| compound | space group | method | ε$_s$ |
|---|---|---|---|
| BiCa$_4$AsO | I4mm, No. 107 | ML-r²SCAN | 19 |
| W$_2$Fe$_2$Ca$_3$O$_{12}$ | Pm, No. 6 | ML-r²SCAN | 46 |
| YLa3O6 | P-1 | ML-r²SCAN | 18 |
| Ba4Zr3S10 | I4/mmm | ML-r²SCAN and r²SCAN+rVV10 | 61 |